single-layer h-BN on a Ti(0001) electrode | ML-r²SCAN+rVV10 with HSE06 band edges (remark: this method failed a lab check) | electron barrier: 1.91 eV
single-layer α-In2Se3 (tetrahedral In down) on a Zn(10-10) electrode | ML-r²SCAN+rVV10 with HSE06 band edges (remark: this method failed a lab check) | electron barrier: 0.24 eV
single-layer MoSSe (S side down) on a Sb(0001) electrode | ML-r²SCAN+rVV10 with HSE06 band edges (remark: this method failed a lab check) | electron barrier: 0.13 eV
single-layer GaS on a ZrC(100) electrode | ML-r²SCAN+rVV10 with HSE06 band edges (remark: this method failed a lab check) | electron barrier: 0.35 eV
single-layer MoS2 on a Bi(01-12) electrode | ML-r²SCAN+rVV10 with HSE06 band edges (remark: this method failed a lab check) | electron barrier: 0.35 eV
single-layer ZrS3 on a Td-MoTe2 electrode | ML-r²SCAN+rVV10 with HSE06 band edges (remark: this method failed a lab check) | electron barrier: 0.25 eV
single-layer phosphorene on a PdBi2 electrode | ML-r²SCAN+rVV10 with HSE06 band edges (remark: this method failed a lab check) | electron barrier: 0.33 eV
monolayer BiOBr on ZrSiTe | ML-r²SCAN+rVV10 with HSE06 band edges (remark: this method failed a lab check) | electron barrier: 0.04 eV